Approximate values from a learned model (not calculations).

Calculations on K11CuGe12O12Cl12 (space group P1) with ML-r2SCAN+rVV10 yield a bulk modulus B$_0$ of 22 GPa.